Estimates from a network trained on simulations for possibly hypothetical materials (not simulated directly).

When BaCF [C2/m] is calculated with ML-r2SCAN, the mean phonon frequency is 271 cm-1.
When Ba5Sb2O2 [P4/mmm] is calculated with ML-r2SCAN+rVV10, the mean phonon frequency is 118 cm-1.
When RaSr2CaSe4 [P2/m] is calculated with ML-r2SCAN+rVV10, the mean phonon frequency is 116 cm-1.
We ran ML-r2SCAN on ZnCrBr2 [Pna21] and found that its mean phonon frequency is 126 cm-1.
We ran ML-r2SCAN on Heusler Ag2InY and found that its mean phonon frequency is 97 cm-1.
When GeNi4Sb4Ti2 [I-42m] is calculated with ML-r2SCAN, the mean phonon frequency is 187 cm-1.
We ran ML-r2SCAN on Na2O10Te2U [C2/m] and found that its mean phonon frequency is 358 cm-1.
When BrH3O6Sr2 [P-62m] is calculated with ML-r2SCAN, the mean phonon frequency is 663 cm-1.